compound	symmetry	case	method	remark	result
Hg<sub>0.0625</sub>Cd<sub>0.9375</sub>S/AlSb heterostructure on GaSb(001)	-	-	ML-HSE06 with spin–orbit coupling	this method failed a lab check	electron barrier from the first layer into the second 1.2 eV
Lu2HfS5	Cm	(30-1) surface, from the bulk band edges	ML-DFT-r2SCAN	-	ionization potential 6.2 eV
W<sub>5</sub>Si<sub>3</sub>/GaAs(001) interface	-	-	ML-DFT-r2SCAN	-	interface energy 1.6 J/m²
CoZr on HfO<sub>2</sub>, with 4.5 interfacial O atoms per nm²	-	-	ML-DFT-r2SCAN	a learned potential made the glass; this method failed a lab check	effective work function 3.7 eV